Q: What does ML-HSE06 with spin–orbit coupling give for GaAs0.875Sb0.125/GaAs0.625P0.375, pseudomorphic on AlAs(001) (remark: this method failed a lab check)?
A: The VBM of the first layer relative to the second layer is 0.29 eV.